Estimated by a model fitted to DFT

Ir<sub>2</sub>Si(100) (Pnma) grown on Sn(110) (I4<sub>1</sub>/amd) by estimated r2SCAN+rVV10 → ideal work of separation (W<sub>sep</sub>) 3 J m⁻²
NiSb(10-10) (P6<sub>3</sub>/mmc) grown on RuP<sub>2</sub>(010) (Pnnm) by estimated r2SCAN+rVV10 (remark: this method failed a lab check: work of separation) → ideal work of separation (W<sub>sep</sub>) 1.9 J m⁻²